Estimates from a network trained on simulations:

[ML-r²SCAN] monoclinic MnW15B16 (C2, #5): incompressibility = 346 GPa
[ML-r²SCAN] monoclinic Nb2SnZnO8 (C2/c, #15): incompressibility = 167 GPa
[ML-r²SCAN] rhombohedral TiCo11Ni3B24Os (R-3m, #166): incompressibility = 291 GPa
[ML-r2SCAN+U] monoclinic Ga2CaTeO6 (C2/c, #15): incompressibility = 91 GPa
[ML-r²SCAN] Y2Hf3 (Cmcm): incompressibility = 64 GPa
[ML-r²SCAN] hexagonal thallium(I) arsenate (Tl3AsO4) (P6_3, #173): incompressibility = 14.4 GPa
[ML-r2SCAN+D4] SrNiTiS3 (P21/m): incompressibility = 71 GPa
[ML-r2SCAN+rVV10] triclinic C26H24MnN6O2Se2 (P-1, #2): incompressibility = 13.8 GPa
[ML-r²SCAN] Ca3Y2Zn4Pt2 (Immm): incompressibility = 56 GPa
[ML-r²SCAN] trigonal In3Ca9N2 (P-3m1, #164): incompressibility = 39.8 GPa
[ML-r²SCAN] monoclinic KSbCl4 (P2/c, #13): incompressibility = 12.5 GPa
[ML-r²SCAN] Mg8Pd (Pca21): incompressibility = 45.5 GPa
[ML-r2SCAN+rVV10] Cd2RhPtIn (Imm2): incompressibility = 132 GPa
[ML-r²SCAN] rhombohedral Tl4In2BaKO12 (R-3m, #166): incompressibility = 112 GPa
[ML-r²SCAN] Y4HfVGe3Pd2 (Pc): incompressibility = 96 GPa
[ML-r2SCAN+rVV10] trigonal CuAsSe2 (P3m1, #156): incompressibility = 60 GPa